Estimated by a model fitted to DFT

Within surrogate hybrid DFT (HSE06), vanadium at an interstitial site adjacent to an In dopant on a Hf site in monoclinic HfO2 [No. 14] is found to have a binding energy (positive if they attract) (In_Hf(-1) + vanadium_i(-1) → In_Hf–vanadium_i(-2)) of 0.17 eV. A Zr dopant on a Ga site adjacent to a K dopant on a Ga site in GaN was studied in surrogate hybrid DFT (HSE06), where its binding energy (positive if they attract) (Fermi level at the valence band's top) equals -0.09 eV. Ni at an interstitial site adjacent to H at an interstitial site in beta-Ga2O3 was studied in ML-estimated hybrid DFT (HSE06), where its binding energy (positive if they attract) (H_i(+1) + Ni_i(+1) → H_i–Ni_i(+2)) equals -0.33 eV. Within ML-estimated hybrid DFT (HSE06), a Mn dopant on a Ti site adjacent to a La dopant on a Ti site in rutile (TiO2) is found to have a binding energy (positive if they attract) (Fermi level at mid-gap) of 0.1 eV. Within surrogate hybrid DFT (HSE06), an Y dopant on a Zr site adjacent to a Ca dopant on a Hf site in ordered Hf0.5Zr0.5O2 [No. 7] (alloy with ordered site occupancy) is found to have a binding energy (positive if they attract) (Ca_Hf(0) + Y_Zr(+1) → Ca_Hf–Y_Zr(+1)) of 0.8 eV. Antisite Si on the C sublattice adjacent to a Mg dopant on a Si site in 4H-SiC [No. 186] was studied in surrogate hybrid DFT (HSE06), where its binding energy (positive if they attract) (Mg_Si(+1) + Si_C(+1) → Mg_Si–Si_C(+2)) equals 2.65 eV. P on a lattice site adjacent to C on a lattice site in Si was studied in ML-predicted hybrid DFT (HSE06), where its binding energy (positive if they attract) (C_Si(0) + P_Si(+1) → C_Si–P_Si(+1)) equals -0.57 eV. Ca on Si's site next to a vacancy of O in alpha-quartz SiO2 [P3221] was studied in ML-predicted hybrid DFT (HSE06), where its binding energy (positive if they attract) (Ca_Si(-1) + v_O(+2) → Ca_Si–v_O(+1)) equals 5.05 eV. Within estimated hybrid DFT (HSE06), a Sr dopant on an Al site adjacent to a N dopant on an O site in alpha-Al2O3 [No. 167] is found to have a binding energy (positive if they attract) (N_O(+1) + Sr_Al(-1) → N_O–Sr_Al(0)) of 1.58 eV. Within ML-estimated hybrid DFT (HSE06), a Ga dopant on a Zr site adjacent to a Fe dopant on a Zr site in baddeleyite (ZrO2) is found to have a binding energy (positive if they attract) (between neutral defects) of 0.61 eV. A Mg dopant on an In site adjacent to a Hf dopant on a Ga site in InGaZnO4 [No. 10] (alloy with ordered site occupancy) was studied in ML-estimated hybrid DFT (HSE06), where its binding energy (positive if they attract) (Fermi level at the conduction band's bottom) equals 0.42 eV. Within ML-estimated hybrid DFT (HSE06), an Y dopant on a Ga site adjacent to a Si dopant on an As site in GaAs is found to have a binding energy (positive if they attract) (Si_As(-1) + Y_Ga(0) + h⁺ → Si_As–Y_Ga(0)) of 0.13 eV. A Si dopant on a La site adjacent to a Be dopant on a La site in A-type La2O3 was studied in estimated hybrid DFT (HSE06), where its binding energy (positive if they attract) (Be_La(+2) + Si_La(+1) → Be_La–Si_La(+3)) equals 0.61 eV.